tetragonal C1 Ge2 Pr1 Ta2(103) slab (I4/mmm) by ML-r2SCAN -> surface energy γ 1.59 J/m2